Surrogate-model predictions for known or invented materials.

[ML-r2SCAN+U] V2Mo3Pb3O14 (R-3c): shear elastic modulus = 62 GPa